Estimates, from a fitted model

compound | ML-estimated formation enthalpy [eV/atom]
YBa4I5O6: -2.53
Nb3.1Si0.9: -0.36
Hg2AgF3: -1.24
CuH2: 0.13
Ti0.2Cu0.8H1.5: 0.01
RuKO2: -1.33
Tb(HF)(BF4)2F: -3.25
Mo6BaSe8: -0.80